{"formula": "trigonal strontium beryllium phosphide (SrBe5P4)", "sg": "P-3m1", "xc": "ML-hybrid DFT (HSE06)", "optical dielectric constant": 9}
{"formula": "monoclinic magnesium mercury oxide (MgHg3O4)", "sg": "Cm", "xc": "ML-HSE06, on the structure from r2SCAN", "ion-clamped dielectric constant from the HSE06 hybrid functional": 5.5}
{"formula": "trigonal CaSb2O6", "sg": "P-31m", "xc": "ML-hybrid DFT (HSE06)", "optical dielectric constant": 3.2}
{"formula": "triclinic sodium nickel fluoride (Na2NiF4)", "sg": "P-1", "xc": "ML-hybrid DFT (HSE06)", "optical dielectric constant": 2.0}
{"formula": "orthorhombic barium zinc oxide (BaZn2O3)", "sg": "Cmc21", "xc": "ML-hybrid DFT (HSE06)", "optical dielectric constant": 3.6}
{"formula": "orthorhombic Zr2WO12P2", "sg": "Pbcn", "xc": "ML-hybrid DFT (HSE06)", "optical dielectric constant": 2.8}
{"formula": "triclinic strontium sodium fluoride (SrNaF6)", "sg": "P-1", "xc": "ML-r2SCAN and HSE06", "optical dielectric constant": 2.6}
{"formula": "monoclinic Tl2Cs7Se3O6F13", "sg": "P21", "xc": "ML-DFT (r2SCAN)", "optical dielectric constant": 2.5}
{"formula": "orthorhombic zinc beryllium sulfide (ZnBe4S5)", "sg": "Cmc21", "xc": "ML-r2SCAN+U and HSE06", "optical dielectric constant": 4.9}
{"formula": "In2SiS", "sg": "I-42d", "xc": "ML-DFT (r2SCAN)", "optical dielectric constant": 10}
{"formula": "monoclinic zinc indium titanium nitride (ZnInTiN3)", "sg": "P21", "xc": "ML-DFT (r2SCAN)", "ε_elec from r2SCAN": 6.9}
{"formula": "CaSc2Te4", "sg": "Pnma", "xc": "ML-DFT (r2SCAN)", "ε_elec from r2SCAN": 10}
{"formula": "tetragonal NaLi3N4H8", "sg": "I-4", "xc": "ML-DFT (r2SCAN)", "optical dielectric constant": 2.5}
{"formula": "tetragonal In2CdSe2S2", "sg": "P-42m", "xc": "ML-DFT (r2SCAN)", "optical dielectric constant": 6.1}
{"formula": "AlTaO4", "sg": "C2/m", "xc": "ML-hybrid DFT (HSE06)", "optical dielectric constant": 3.5}
{"formula": "trigonal SnInPO6", "sg": "P32", "xc": "ML-DFT (r2SCAN)", "ε_elec from r2SCAN": 3.6}
{"formula": "orthorhombic potassium copper hafnium sulfide (K2Cu2HfS4)", "sg": "C222", "xc": "ML-DFT (r2SCAN)", "ε_elec from r2SCAN": 4.7}
{"formula": "rhombohedral SrCrTiSb3O12", "sg": "R3c", "xc": "ML-hybrid DFT (HSE06)", "optical dielectric constant": 4.0}
{"formula": "orthorhombic Sc3YSi6S6N8", "sg": "Pnma", "xc": "ML-hybrid DFT (HSE06)", "optical dielectric constant": 4.9}
{"formula": "triclinic C22H8F8", "sg": "P-1", "xc": "ML-DFT (r2SCAN)", "ε_elec from r2SCAN": 3.0}
{"formula": "rhombohedral MgPAsS", "sg": "R3m", "xc": "ML-r2SCANh", "optical dielectric constant": 7.5}
{"formula": "BaHIr2B2O8F", "sg": "Cm", "xc": "ML-DFT (r2SCAN)", "ε_elec from r2SCAN": 5.6}
{"formula": "monoclinic magnesium manganese oxide (Mg10Mn3O16)", "sg": "C2/m", "xc": "ML-hybrid DFT (HSE06)", "optical dielectric constant": 3.7}
{"formula": "tetragonal barium copper lead oxide (Ba3Cu9Pb2O17)", "sg": "I4/mmm", "xc": "ML-DFT (r2SCAN)", "optical dielectric constant": 9}